These calculated values have been blurred a little, so none is exact.

We report the approximate DFT-r2SCAN migration energy in the (0 0 1) plane for interstitial ruthenium diffusion in hexagonal La$_2$O$_3$ (2+ charge state) (remark: If the spin changes on the way, to 2 unpaired electrons, the barrier in r2SCAN could be as low as 2.71 eV; If the spin changes on the way, to 2 unpaired electrons, the barrier in HSE06 could be as low as 2.69 eV) as about 3.32 eV.
For the ΔE$_m$ for 3D migration of V$_{\mathrm{Rh}}$-mediated Sn$_{\mathrm{Rh}}$ diffusion in Rh, approximate DFT-r2SCAN yields about 1.82 eV.
The short answer is that the approximate DFT-r2SCAN migration energy along [0 0 1] for Br migration by the interstitial mechanism in ZrSiO4 (I41/amd, zircon-type, charge +1) is 0.00 eV.
For V$_{\mathrm{O}}$-mediated N$_{\mathrm{O}}$ diffusion in polar orthorhombic HfO$_2$ (1- charge state) (remark: The program warned of excitonic_instability at the lowest form or on the highest hop, so an electronic state may not be the lowest; At the highest saddle the closed shell isn't the lowest electronic state; If the spin changes on the way, to 2 unpaired electrons, the barrier in HSE06 could be as low as 3.03 eV), the migration energy along [0 0 1] at the approximate DFT-HSE06 level of theory is 2.87 eV.
Within the approximate DFT-HSE06 approximation, the migration energy in the (1 0 0) plane for interstitial fluorine diffusion in monoclinic ZrO$_2$ (1+ charge state) (remark: The r2SCAN search in 96 sites also met a path whose top is at only about 1.8 eV; The lowest form's or the saddle's largest moves, in the smaller cell and then in HSE06, add up to over 0.8 Å, so HSE06's value is less sure; At the highest saddle the closed shell isn't the lowest electronic state; If the spin changes on the way, to 2 unpaired electrons, the barrier in r2SCAN could be as low as 1.91 eV) takes the value about 2.2 eV.
The migration energy along [0 0 1] obtained with approximate DFT-r2SCAN for interstitial bromine diffusion in zircon-type HfSiO$_4$ (1+ charge state) is about 0.0 eV.
The table lists the approximate DFT-HSE06 migration energy along [1 0 1] for Fe migration by the interstitial mechanism in ZrO2 (P21/c, monoclinic, charge +3, unpaired electrons: 3) (remark: If the spin changes on the way, to 5 unpaired electrons, the barrier in r2SCAN could be as low as 2.87 eV; If the spin changes on the way, to 5 unpaired electrons, the barrier in HSE06 could be as low as 2.59 eV) as about 2.99 eV.
For the migration energy along [0 0 1] of interstitial beryllium diffusion in zircon-type HfSiO$_4$ (2+ charge state), approximate DFT-r2SCAN yields 0.27 eV.
